Surrogate-model predictions for materials that may not exist (not simulated directly).

Compound  Symmetry  Theory  Hole mass [m_e]
TiMnV4WO14  C2, No. 5  ML-DFT-r2SCAN  10